None of the values below was calculated or measured; each is a machine-learned estimate of what the named method would yield. Some random noise has been added.

Note that the surrogate r2SCAN segregation energy (minimum dopant energy over interface sites minus its energy within the semiconductor) for vanadium at an interstitial site located at the Si(110)/VGe2 boundary (remark: an idealized interface) is -2.1 eV.
Next is the Ag_i defect at the junction of Hf5Ga3 and Si(001) (remark: an idealized interface), where surrogate r2SCAN puts the best-site segregation energy (interface minus semiconductor interior) at about -2.85 eV.
Applied to the Au(001)/rock salt-type TaC(001) junction incorporating 12.6 C atoms per square nanometre (remark: this method has passed no lab check, and failed one on pairs that react), surrogate r2SCAN+rVV10 gives the interfacial work of separation (both surfaces relaxed, impurity retained by the one that binds it more strongly) as 1.01 J/m2.
The surrogate HSE06 prediction for the pair binding energy of Co substituting for Ga in the first coordination shell of an extra W atom between lattice sites in β-Ga2O3 (remark: all defects neutral) is 3.4 eV.
Checked the surrogate HSE06 neutral complex binding energy for Be on the Al sublattice as a nearest neighbour of Re at a site normally held by La in LaAlO3 (R-3c) and got 1.3 eV.
The table lists the surrogate HSE06 total binding energy (fully separated minus clustered, neutral charge states throughout) for the vacancy-dopant cluster Sb3CV in Si as about 5.55 eV.
Checked the surrogate r2SCAN interfacial work of separation for a layer of Rh(111) on a substrate of TiO2(110) (rutile structure) with F impurities at 9.1e14 cm⁻² sandwiched between them (remark: not checked against measurements) and got 0.9 J/m².
For the Al_Si substitutional defect at the boundary between Si(110) and a film of Hf (remark: an idealized interface), the surrogate r2SCAN dopant segregation energy is -1.34 eV.
The surrogate HSE06 data give the defect binding energy (pair and separate parts all uncharged, positive means bound) for an extra B atom between lattice sites in the first coordination shell of Cl on the O sublattice in hexagonal La2O3 as 1.0 eV.
Here the relaxed work of adhesion for B-ended aluminium diboride-type ScB2(11-21) coated with Sn(100), with 2.9e14 atoms/cm² of O at the boundary (remark: not checked against measurements) is given by surrogate r2SCAN as 1.45 J/m².
Property: bulk-to-interface transfer energy (dopant energy at the best interface site minus that in the semiconductor); system: a single W interstitial at the junction of IrSn and Ge(001) (remark: an idealized interface); surrogate r2SCAN value: -3.20 eV.
